Estimated by a model fitted to DFT

ZnTe in F-43m, C substituting for Te paired with Nb on the Zn site by estimated HSE06 -> binding energy (positive if they attract) (C_Te(0) + Nb_Zn(+1) → C_Te–Nb_Zn(+1)) 0.55 eV
zinc-blende SiGe in F-43m, nearest-neighbour pair of the Y-on-Ge substitution and the Nb_Ge substitutional defect, an ordered alloy by estimated HSE06 -> neutral complex dissociation energy 1.06 eV
monoclinic HfO₂ in No. 14, defect pair of the hafnium vacancy and vanadium at an interstitial site by ML-estimated HSE06 -> association energy for neutral defects (positive if bound) 8.69 eV
periclase (MgO), Y_Mg substitutional defect directly beside one Y atom in place of a host Mg atom by estimated HSE06 -> binding energy of the -1 complex 0.81 eV
Si2N2O in Cmc21, Si_O-V_Si pair by ML-HSE06 -> energy gain upon Si_O(+2) + v_Si(+1) → Si_O–v_Si(+3) 9.36 eV
BN in F-43m, interstitial F beside a F_i interstitial by estimated HSE06 -> binding energy of the neutral pair 2.91 eV
zinc-blende GaAs in F-43m, Ag on Ga's site next to Ga on As's site by surrogate HSE06 -> fixed-charge binding energy (q = -2) 0.64 eV
α-quartz SiO2, empty Si lattice site immediately neighbouring one Al atom in place of a host Si atom by ML-estimated HSE06 -> pair binding energy at total charge +1 2.44 eV
α-Ge, Sn occupying one Ge site with an extra Cu atom between lattice sites as its nearest neighbour by estimated HSE06 -> equilibrium binding energy at the valence band's top 0 eV
Cu2O in Pn-3m, interstitial Co atom and the O vacancy side by side by ML-predicted HSE06 -> neutral binding energy 0.47 eV
HfZrO4 in Pc, Hf at a site normally held by O paired with Ge substituting for Zr at nearest-neighbour distance, an ordered alloy by ML-predicted HSE06 -> binding energy for all-neutral constituents 2.58 eV
rutile SnO2 in P42/mnm, complex of potassium substituting for tin and zinc substituting for tin by estimated HSE06 -> binding energy (positive if they attract) (Fermi level at mid-gap) 1.09 eV
wurtzite GaN, Sc_Ga-Ni_i pair by ML-predicted HSE06 -> binding energy (positive if they attract) (Sc_Ga(0) + Ni_i(+2) → Sc_Ga–Ni_i(+2)) 0.25 eV
C in Fd-3m, Bi at a site normally held by C next to the Al_C substitutional defect by ML-estimated HSE06 -> binding energy of the complex formed via Al_C(-1) + Bi_C(0) → Al_C–Bi_C(-1) 0.17 eV
zinc-blende ZnSe, Na on the Zn sublattice as a nearest neighbour of substitutional Nb on the Zn site by ML-estimated HSE06 -> binding energy of the pair in charge state -1 0.09 eV
diamond cubic Si in Fd-3m, nearest-neighbor pair of a vacant Si site and Al substituting for Si by estimated HSE06 -> stabilization energy of the pair in Al_Si(-1) + v_Si(+1) → Al_Si–v_Si(0) 1.61 eV